Surrogate-model predictions

[estimated HSE06] monoclinic HfO2 (P21/c), Cr_i interstitial beside Ca at a Hf site (remark: shallow levels aren't counted): transition level above valence band (+1/0) = 2.72 eV
[ML-HSE06] diamond cubic Si (Fd-3m), interstitial Cu next to interstitial O: binding energy at E_F = the valence band's top = 0.28 eV
[ML-predicted HSE06] wurtzite GaN, Sr at a site normally held by Ga and Sr on the Ga sublattice on neighbouring sites: energy lowering upon pairing, Sr_Ga(-1) + Sr_Ga(-1) → Sr_Ga–Sr_Ga(-2) = -0.41 eV
[surrogate HSE06] 4H-SiC, interstitial H next to interstitial Li: neutral binding energy = 3.14 eV
[ML-predicted HSE06] β-Ga2O3, Ge on Ga's site next to interstitial Ga (remark: shallow levels aren't counted): +4/+2 ionization level above the VBM = 3.11 eV
[surrogate r2SCAN] tetragonal ZrO2 (No. 137), migration of the vanadium interstitial, q=+3: migration barrier = 1.84 eV
[surrogate HSE06] B1 MgO, Cu_i defect immediately neighbouring one Mn atom in an interstitial position: binding energy for E_F pinned at mid-gap = 0.16 eV
[ML-estimated r2SCAN] SiO2, O-site S with an adjacent O vacancy [-2], α-quartz: rate-limiting migration barrier = 5.02 eV
[estimated HSE06] bulk hexagonal BN, F_i-F_i pair: fixed-charge binding energy for F_i(-1) + F_i(-1) → F_i–F_i(-2) = -0.47 eV
[surrogate HSE06] cubic Sc2O3, complex of Cd replacing a Sc atom and an extra, interstitial Na atom (remark: shallow levels aren't counted): transition level below conduction band (+2/+1) = 5.3 eV
[ML-estimated HSE06] bixbyite In2O3, complex of an extra, interstitial hydrogen atom and a Li_i interstitial: energy released by the reaction H_i(+1) + Li_i(+1) → H_i–Li_i(+2) = -0.22 eV
[ML-HSE06] θ-Al2O3, Fe atom at an interstitial site beside Br replacing an O atom (remark: shallow levels aren't counted): position of the +1/-1 level above the VBM = 6.05 eV